Estimates, from a fitted model

Columns: ML-estimated E_g [electron volts]; ML-estimated enthalpy of formation [eV atom⁻¹]; ML-estimated total thermal conductivity [W/(m K)]; ML-estimated Debye temperature θ_D [kelvin]
As10Cs3Sm5 = 0.41 -1.08 3.23 210
BeGa4Sb4S [R3m] = 1.0 -0.30 6.4 290
KGd2CuS3.4Te0.6 = 1.8 -1.79 1.19 250
GaTe0.8Co0.2 = 0.9 -0.42 1.99 220
Yb2SSe2 = 1.7 -1.99 1.76 220
La5P2S9Cl3 = 3.1 -1.91 1.23 260
Zn7InSe6Cl5 = 2.7 -1.04 1.62 220
CdO2 = 3.6 -0.84 5.7 370